- AlGaSb₂(001)/NiAs interface: ML-r²SCAN with HSE06 band edges (remark: this method failed a lab check) electron barrier 0.5 eV
- AlN(000-1)/MoIr₃ interface: ML-r²SCAN with HSE06 band edges (remark: this method failed a lab check) electron barrier 2.6 eV
- CaMg2 on c-BN(001): ML-r²SCAN with HSE06 band edges (remark: this method failed a lab check) electron barrier 3.2 eV
- GaSb(001)/V₂AlC interface: ML-r²SCAN with HSE06 band edges (remark: this method failed a lab check) electron barrier 0.3 eV